Estimates, from a fitted model

# ML-estimated formation enthalpy [eV/atom]; ML-estimated Young's modulus [GPa]
K4Ba2Cl2O3 = -2.23 38.9
CeGeO₄ = -2.84 175
H3BN2 = -0.50 32.0
ScFe9Ge4 = -0.24 180
CuH6SeO7 = -0.96 44.9
Cu₂O₅ = -0.23 86
TlPb8Se3Br13 = -0.84 24.4
YbGe₂ = -0.61 95
InCl₅ = -0.90 12.4
LuO = -3.09 231
Zr₀.₁₉₄Nb₀.₇₇₆Se₂ = -1.03 68
LuH₁₀Cl₃O₅ = -1.38 29.5
S₃Bi = -0.26 44.5
Tm₄I₆O = -1.77 37.0
Hf₂Sn₂Sb₂WO₁₄ = -2.36 155
Li₄MgSbAs = -0.74 65